Learned estimates of DFT results for possibly hypothetical materials:

[ML-DFT (r2SCAN)] Ru(Ta) alloy at 400 K: ΔG_seg (bulk → GB) = -0.26 eV
[ML-r2SCAN+U] La4V9Ni3O24 (space group P42): predicted band gap = 0.38 eV
[an ML model of a learned potential] amorphous Si86Ta9Hf5 oxynitride with 39% N: ρ = 3.43 g cm⁻³
[ML-DFT (r2SCAN)] WInRaNaO₆ (space group F4̄3m), (100) slab: ionization potential = 4.75 eV
[ML-r2SCAN+rVV10 with HSE06 band edges] bcc Na(110)/β-Ag₂MoO₄(110) Schottky contact (remark: this method failed a lab check): ΦBn = 1.14 eV
[ML-r2SCAN+rVV10] hexagonal WC(101̄0)/rhombohedral B₁₃C₂(0001) junction (remark: this method failed a lab check): W_sep = 4.74 J/m2
[ML-DFT (r2SCAN)] Ir₂OsTi₂P₂ (space group I4̄2d), (102) slab: γ_surf = 2.07 J/m2
[ML-r2SCAN+rVV10 with HSE06 band edges] VS₂/1L-PdSe₂ contact (remark: this method failed a lab check): ΦBn = 1.64 eV
[ML-r2SCAN+rVV10 with HSE06 band edges] ordered SrTe₀.₅Se₀.₅ (space group P2₁/m), N atom occupying a Te lattice site (remark: further charges may be stable): (-/0) acceptor level above the valence band = 1.08 eV
[ML-hybrid DFT (HSE06)] Pt₇Ir₇Bi₇Sn₈Fe₂Ti₁₅ (space group P1̄): predicted band gap = 0.80 eV
[ML-DFT (r2SCAN)] BiPt₂Ni₉ (space group P4/mmm): intraband plasma frequency = 4.07 eV
[ML-DFT (r2SCAN)] SrY₆Si₂Se₁₄ (space group P3): me* = 0.88 m_0
[ML-DFT (r2SCAN)] YNiIrSi2 (space group I-4m2), (100) surface: workfunction = 4.24 eV
[ML-r2SCAN+rVV10] LiNa₂₁K₄Ge₃I₂₄Cl₈ (space group P1̄): hole eff. mass = 4.3 m_0
[ML-DFT (r2SCAN)] PtNbSi (space group Pnma), (210) slab: workfunction = 4.70 eV
[ML-DFT (r2SCAN)] CuMn₂Ge (space group P4/mmm), (110) slab: workfunction = 4.19 eV
[an ML model of the bands' velocities (r2SCAN, with PBEsol's spin-orbit correction)] AuAs (space group P2₁3): r2SCAN plasma frequency = 3.85 eV
[ML-DFT (r2SCAN)] silicon lithium calcium oxynitride glass (Li/(Si+Li+Ca) = 0.43, Ca/(Si+Li+Ca) = 0.1, N/(N+O) = 0.33) (remark: a learned potential made the glass): DC dielectric constant = 8.1
[ML-HSE06 + spin-orbit coupling] interface of Hg₀.₂₅Zn₀.₂₅Mg₀.₅S with Al₀.₄₃₇₅Ga₀.₅₆₂₅As₀.₄₃₇₅P₀.₅Sb₀.₀₆₂₅, (110) orientation, at the in-plane lattice constant of AlAs (remark: this method failed a lab check): barrier height for holes going from Hg₀.₂₅Zn₀.₂₅Mg₀.₅S to Al₀.₄₃₇₅Ga₀.₅₆₂₅As₀.₄₃₇₅P₀.₅Sb₀.₀₆₂₅ = -1.45 eV
[ML-r2SCAN0] ZrCs₂F₆ (space group P3̄m1) (remark: without LO-TO splitting): highest optical phonon frequency at Γ = 590 cm^-1
[ML-r2SCAN+rVV10 with HSE06 band edges] L21 Co₂FeAl(100)/hexagonal MoS₂(0001) Schottky contact, coincidence cell 2 (remark: this method failed a lab check): ΦBn = 0.63 eV
[ML-r2SCAN+rVV10] amorphous Ni78Si16Hf6 oxide (remark: a learned potential made the glass): modulus of elasticity in tension = 102 GPa
[ML-DFT (r2SCAN)] Ni(Mn) alloy at 550 K: ΔG_seg (bulk → GB) = -0.21 eV
[ML-hybrid DFT (HSE06)] W₄Tb₂O₁₅ (space group P1̄), (001) slab, from the bulk band edges (remark: 4f levels left out): ionization potential = 9.60 eV
[ML-DFT (r2SCAN)] RbGeIO₆ (space group P312): me* = 0.64 m_0
[ML-DFT (r2SCAN)] SrSb₄PtRh₃Au₃ (space group Amm2): resistivity ρ at 300 K = 50 micro-ohm cm
[ML-HSE06 + spin-orbit coupling] interface of In₀.₄₃₇₅Al₀.₁₂₅Ga₀.₄₃₇₅P with GaAs, (001) orientation, at the in-plane lattice constant of Al₀.₀₆₂₅Ga₀.₉₃₇₅As (remark: this method failed a lab check): barrier height for electrons going from In₀.₄₃₇₅Al₀.₁₂₅Ga₀.₄₃₇₅P to GaAs = -0.29 eV
[ML-DFT (r2SCAN)] Li2P4RuO14 (space group P-1): predicted band gap = 0.76 eV
[ML-r2SCAN+rVV10 with HSE06 band edges] Pnma Ir2Si(100) on P-3m1 Pr2O3(0001) (remark: this method failed a lab check; 4f levels left out): ΦBn = 2.34 eV
[ML-r2SCAN+rVV10] CaFe2O4-type Ho₂BaO₄: me* = 0.66 m_0
[ML-DFT (r2SCAN)] amorphous Si30Ag15Ga3S52 (remark: a learned potential made the glass): DC dielectric constant = 9.8
[ML-DFT (r2SCAN)] YScCr2As6 (space group R3m): enthalpy of formation = -0.66 eV atom⁻¹